Estimates from a network trained on simulations for known or invented materials (not first-principles results):

YGaH in Cmcm; ML-r²SCAN; cohesive energy Ec 3.81 eV per atom